Learned estimates of DFT results for materials that may not exist:

Formula; Space group; System; Theory; Remark; Result
YAuRh; P6_3mc, No. 186; -; ML-r2SCAN, quasi-harmonic to first order; -; average linear CTE at 300 K (r2SCAN) 12 10⁻⁶/K
Bi (0001) contact to Ba2ZnSb2 (010); -; -; ML-r2SCAN+rVV10 with HSE06 band edges; this method failed a lab check; Schottky barrier Φ_n 0.4 eV
amorphous Ti0.71Ta0.15B0.14; -; -; ML-DFT-r2SCAN; a learned potential made the glass; density 6.6 g cm⁻³
CsInH4; I4_1/a, No. 88; -; ML-DFT-r2SCAN; -; ΔH_f -0.1 eV atom⁻¹
Ta2MoFe6; P6_3/mmc, No. 194; -; ML-DFT-r2SCAN; -; shear modulus 103 GPa
Ti2InN; P-6m2; In and Ti on each other's sites, charge: 0; ML-DFT-r2SCAN; -; close anti-site pair energy 3.5 eV
LaInPb; P6_3mc, No. 186; -; ML-DFT-r2SCAN; -; bulk modulus 50 GPa
Pt (001)–TiO2-ended cubic perovskite-structured BaTiO3 (001) interface; -; -; ML-r2SCAN+rVV10 with HSE06 band edges; -; Schottky barrier Φ_n 0.5 eV